Formula, Space group, Functional, Result
Cs4AmF10, C2/m, ML-r2SCAN shifted to the HSE06 gap, direct optical absorption onset E_onset at 1 μm⁻¹ 3.02 eV
Mn2Tl2O7, Fd-3m, ML-r2SCAN+U shifted to the HSE06 gap, refractive index extrapolated to infinite wavelength 2.77
Cd4CsSbAsP, P6_3/mmc, ML-r2SCAN+rVV10, solar absorptance at zero transmittance 65.4 %
Bi2HgSe3, Cc, ML-r2SCAN+rVV10 and r2SCAN, hydrostatic charge coefficient d_h (absolute value) 19.27 pC/N